crystal & symmetry & case & method & remark & charge-state transition level (0/-) under the CBM [eV] \\
\hline
ThNI & P4/nmm, no. 129 & point defect $\mathrm{Sm_{Th}}$ & ML-HSE06 & further charges may be stable; 4f levels left out & 3.3 \\
SiC & P3m1, no. 156 & point defect $\mathrm{Co_{C}}$ & ML-r2SCAN with HSE06 band edges & further charges may be stable & 0.8 \\
ZnBeTe2 & Pmn21 & interstitial Te & ML-r2SCAN+rVV10 with HSE06 band edges & further charges may be stable & 0.9 \\
CuMg$_2$InS$_4$ & I$\bar{4}$2m, no. 121 & point defect $\mathrm{Cu_{Mg}}$ & ML-HSE06 & further charges may be stable & 1.3 \\